A machine-learned model estimated all of the following values to approximate the stated functional; they are not calculations or measurements. Some random noise has been added.

In the estimated HSE06 description of the Cr interstitial bound to a vacancy with four Zn on neighbouring lattice sites in silicon, the incremental binding energy (separate cluster and interstitial minus the combined complex, all neutral) is 1.9 eV.
For a pair of adjacent defects in SiGe, ordered as zinc blende (the real alloy is random) comprising Sb occupying one Ge site and Cr on the Ge sublattice, estimated HSE06 gives the binding energy (cost of moving the two defects far apart, all species neutral) as 1.1 eV.
Applied to a complex of a single Nb interstitial and N on the Ge sublattice at nearest-neighbour separation in SiGe (F-43m), estimated HSE06 gives the binding energy (energy released when two neutral defects form a neutral pair) as 2.12 eV.
Evaluating the stepwise interstitial binding energy for the defect in Ge made by adding the Ta interstitial to a dopant-vacancy complex of composition SiV (remark: all defects neutral) with estimated HSE06 gives 3.7 eV.
With the estimated HSE06 functional, the total binding energy (fully separated minus clustered, neutral charge states throughout) for the N2Ge2V complex in Si (Fd-3m) works out to 6.14 eV.
[estimated HSE06] The interstitial detachment energy (cost of moving the added interstitial far from the cluster, all species neutral) for an extra Pd atom between lattice sites attached to the dopant-decorated vacancy N3V in germanium is 1.68 eV.
As for the first-neighbour pair formed by the Ag_Ge substitutional defect and one W atom in place of a host Ge atom in Ge, the neutral binding energy (referenced to the two isolated neutral defects, positive if pairing is favoured) with estimated HSE06 comes out at 0.6 eV.
The entry for interstitial Nb and one Na atom in place of a host Si atom side by side in SiGe, ordered as zinc blende (the real alloy is random) (remark: all defects neutral) records the estimated HSE06 defect-defect binding energy as 2.25 eV.
Turning to a vacant site bordered by one Sn and three Ga in substitutional positions in germanium, the estimated HSE06 total association energy (energy released when the vacancy and all dopants come together, all species neutral) amounts to 2.4 eV.
Estimated HSE06 binding energy for the first-neighbour pair formed by an extra Sc atom between lattice sites and the Pt_Si substitutional defect in Si (remark: all defects neutral): about 1.96 eV.
Our estimated HSE06 estimate of the pairwise binding energy for the Fe interstitial and an interstitial Hf atom on neighbouring sites in SiGe (F-43m) (remark: all defects neutral) is 2.0 eV.
System: Ge containing interstitial vanadium and Ag on a host lattice site as nearest neighbours; functional: estimated HSE06; neutral-pair binding energy (positive when the pair is more stable than its separate neutral parts): 1.8 eV.
Entry for Ge (Fd-3m) with Mn at an interstitial site sitting right next to Ba substituting for Ge: estimated HSE06 association energy (energy released on pairing, with all species neutral) = about 2.3 eV.
Note on one Ba atom in place of a host Si atom paired with the Cr_Si substitutional defect at nearest-neighbour distance in SiGe (remark: all defects neutral): binding energy with estimated HSE06 is 1.16 eV.
Evaluating the binding energy (energy released when two neutral defects form a neutral pair) for the Ga-on-Ge substitution directly beside S substituting for Ge in Ge (Fd-3m) with estimated HSE06 gives 1.7 eV.
The table lists the estimated HSE06 pair binding energy for an interstitial Fe atom adjacent to the La_Ge substitutional defect in SiGe, ordered as zinc blende (the real alloy is random) (remark: all defects neutral) as 2.3 eV.
Applied to a single Mg atom replacing Si and one Na atom in an interstitial position on neighbouring sites in SiGe, ordered as zinc blende (the real alloy is random), estimated HSE06 gives the neutral complex binding energy as 1.5 eV.
